Estimated by a model fitted to DFT

- diamond, substitutional Cl on the C sublattice diffusing with a C vacancy in charge state -1: ML-r2SCAN migration barrier 6.6 eV
- Hf0.5Zr0.5O2 in hafnia's polar orthorhombic form, with Hf and Zr in alternate (001) planes, B on Zr's site next to F on O's site: ML-estimated HSE06 (remark: shallow levels aren't counted) +1/0 level below the conduction band minimum 4.69 eV